Compound & Space group & Functional & Shear modulus [GPa] \\
\hline
Hf$_2$C & R-3m, No. 166 & ML-r²SCAN+D4 & 71 \\